| Crystal | Space group | Theory | Predicted band gap [eV] |
|---|---|---|---|
| Ni2CoS6 | I4/mmm | ML-DFT-r2SCAN | 0.00 |
| Al₂NpVO₆ | #94 | ML-r2SCAN+U | 1.29 |
| Y₃Au₄ | #139 | ML-DFT-r2SCAN | 0.00 |
| CaMn₄O₅ | #12 | ML-r2SCAN+U | 2.38 |
| Al₂Ag₃₅GeSe₂ | #166 | ML-DFT-PBEsol | 0.00 |
| GaCu₇Pt₁₆O₈ | #1 | ML-DFT-r2SCAN | 0.00 |
| Sn4PoO7 | R3m | ML-r2SCAN+rVV10 | 1.07 |
| Mo₃Ga₂B₄ | #71 | ML-DFT-r2SCAN | 0.00 |
| CuTiFe₄ | #164 | ML-DFT-r2SCAN | 0.00 |
| Pd₆Ag₂BAs | #148 | ML-DFT-r2SCAN | 0.00 |
| Ru₂WO₆ | #113 | ML-DFT-r2SCAN | 0.00 |
| La₄Zn₃Ge | #230 | ML-DFT-r2SCAN | 0.00 |